{"compound": "CuZnIn3", "space_group": "C2/m", "method": "ML-r2SCAN", "interband imaginary permittivity ε″ at 1 eV": 65}